Approximate values from a learned model (not calculations):

We ran ML-r²SCAN+rVV10 on R-3m YOF(0001) on F-43m GaP(100) (remark: this method failed a lab check) and found that its W<sub>sep</sub> is 0.49 J m-2.
When orthorhombic Sr<sub>3</sub>Sn<sub>2</sub>O<sub>7</sub> (100) covered by perovskite GdScO<sub>3</sub> (100) is calculated with ML-r²SCAN+rVV10 (remark: this method failed a lab check), the W<sub>sep</sub> is 1.33 J m-2.
We ran ML-r²SCAN+rVV10 on SnSe (100) [Pnma] covered by trigonal SrGeTeO<sub>6</sub> (11-20) (remark: this method failed a lab check) and found that its W<sub>sep</sub> is 0.73 J m-2.
When hexagonal Sc<sub>5</sub>Si<sub>3</sub> (10-10) covered by cubic MgS (100), lattice match 3 is calculated with ML-r²SCAN+rVV10 (remark: this method failed a lab check), the W<sub>sep</sub> is 1.35 J m-2.
When tetragonal BaHI (001) covered by rhombohedral Bi<sub>2</sub>Te<sub>2</sub>S (0001) is calculated with ML-r²SCAN+rVV10 (remark: this method failed a lab check), the W<sub>sep</sub> is 0.20 J m-2.
When cubic InP (100) covered by cubic Ir<sub>3</sub>Ge<sub>7</sub> (110), lattice match 2 is calculated with ML-r²SCAN+rVV10 (remark: this method failed a lab check), the W<sub>sep</sub> is 1.81 J m-2.
When I4/m Ti4O5(001) on P63/mmc MoS2(0001) is calculated with ML-r²SCAN+rVV10 (remark: this method failed a lab check), the W<sub>sep</sub> is 1.07 J m-2.
When Pnma TaVO5(100) on P21/c GeS2(001) is calculated with ML-r²SCAN+rVV10 (remark: this method failed a lab check), the W<sub>sep</sub> is 0.14 J m-2.
When cubic RbCaF<sub>3</sub> (110) covered by cubic SrF<sub>2</sub> (110) is calculated with ML-r²SCAN+rVV10 (remark: this method failed a lab check), the W<sub>sep</sub> is 0.80 J m-2.
We ran ML-r²SCAN+rVV10 on Pnma BaCu2Se2(101) on I41/amd ThCl4(100) (remark: this method failed a lab check) and found that its W<sub>sep</sub> is 0.47 J m-2.
We ran ML-r²SCAN+rVV10 on Pnma ZrGe(001) on F-43m InSb(110) (remark: this method failed a lab check) and found that its W<sub>sep</sub> is 1.19 J m-2.
We ran ML-r²SCAN+rVV10 on monoclinic BaTi<sub>2</sub>O<sub>5</sub> (10-1) covered by rhombohedral YI<sub>3</sub> (0001) (remark: this method failed a lab check) and found that its W<sub>sep</sub> is 0.28 J m-2.
When orthorhombic PbZrO<sub>3</sub> (100) covered by rock-salt LiF (100) is calculated with ML-r²SCAN+rVV10 (remark: this method failed a lab check), the W<sub>sep</sub> is 0.33 J m-2.
We ran ML-r²SCAN+rVV10 on tetragonal ZnSnAs<sub>2</sub> (110) covered by cubic NaCl (100) (remark: this method failed a lab check) and found that its W<sub>sep</sub> is 0.24 J m-2.
We ran ML-r²SCAN+rVV10 on hexagonal NiAs (10-10) covered by cubic RbH (100) (remark: this method failed a lab check) and found that its W<sub>sep</sub> is 0.40 J m-2.
When P63mc BeO(0001)A on Pmc21 InGaN2(110) [wurtzite (10-10)] is calculated with ML-r²SCAN+rVV10 (remark: this method failed a lab check), the W<sub>sep</sub> is 1.68 J m-2.
When Cmcm YGe(001) on I-42d CuGaSe2(110) is calculated with ML-r²SCAN+rVV10 (remark: this method failed a lab check), the W<sub>sep</sub> is 1.30 J m-2.
When hexagonal Mg (10-11) covered by orthorhombic Cu<sub>3</sub>Sn (100), lattice match 2 is calculated with ML-r²SCAN+rVV10 (remark: this method failed a lab check), the W<sub>sep</sub> is 1.80 J m-2.
When Pnma SrY2O4(100) on Fm-3m Cu(111) is calculated with ML-r²SCAN+rVV10 (remark: this method failed a lab check), the W<sub>sep</sub> is 0.95 J m-2.
When orthorhombic Sb<sub>2</sub>Se<sub>3</sub> (100) covered by tetragonal Mn<sub>2</sub>Au (110) is calculated with ML-r²SCAN+rVV10 (remark: this method failed a lab check), the W<sub>sep</sub> is 1.29 J m-2.
When Pm-3m PrMg(100) on R-3m Bi2Te2Se(0001), fit 2 is calculated with ML-r²SCAN+rVV10 (remark: this method failed a lab check), the W<sub>sep</sub> is 2.15 J m-2.
We ran ML-r²SCAN+rVV10 on cubic GaSb (111)A covered by hexagonal NiAs (10-11) (remark: this method failed a lab check) and found that its W<sub>sep</sub> is 1.65 J m-2.
We ran ML-r²SCAN+rVV10 on CsCl-type ThTe (110) covered by ε-Cu<sub>15</sub>Si<sub>4</sub> (110) (remark: this method failed a lab check) and found that its W<sub>sep</sub> is 2.34 J m-2.
When cubic ZnAl<sub>2</sub>O<sub>4</sub> (100) covered by orthorhombic CsCuO (100) is calculated with ML-r²SCAN+rVV10 (remark: this method failed a lab check), the W<sub>sep</sub> is 1.52 J m-2.
When half-Heusler YNiSb (110) covered by cubic Ba<sub>3</sub>SnO (100) is calculated with ML-r²SCAN+rVV10 (remark: this method failed a lab check), the W<sub>sep</sub> is 1.39 J m-2.
When P4/mmm FePt(001) on Cmmm BiTi8O7(010) is calculated with ML-r²SCAN+rVV10 (remark: this method failed a lab check), the W<sub>sep</sub> is 3.01 J m-2.
When Fm-3m Au(111) on Fdd2 Sr3As4(010), fit 2 is calculated with ML-r²SCAN+rVV10 (remark: this method failed a lab check), the W<sub>sep</sub> is 1.21 J m-2.
When trigonal La<sub>2</sub>O<sub>3</sub> (0001) covered by CaFe2O4-type SrY<sub>2</sub>O<sub>4</sub> (001) is calculated with ML-r²SCAN+rVV10 (remark: this method failed a lab check), the W<sub>sep</sub> is 1.38 J m-2.
We ran ML-r²SCAN+rVV10 on cubic BAs (110) covered by cubic CsAu (110), lattice match 2 (remark: this method failed a lab check) and found that its W<sub>sep</sub> is 0.61 J m-2.
When rhombohedral KBrO<sub>3</sub> (11-20) covered by orthorhombic BaCl<sub>2</sub> (001) is calculated with ML-r²SCAN+rVV10 (remark: this method failed a lab check), the W<sub>sep</sub> is 0.35 J m-2.
When hexagonal WS<sub>2</sub> (0001) covered by hexagonal TiB<sub>2</sub> (10-12) is calculated with ML-r²SCAN+rVV10 (remark: this method failed a lab check), the W<sub>sep</sub> is 1.36 J m-2.
When P63/mmc Zr(0001) on P63mc CdS(11-20) is calculated with ML-r²SCAN+rVV10 (remark: this method failed a lab check), the W<sub>sep</sub> is 2.39 J m-2.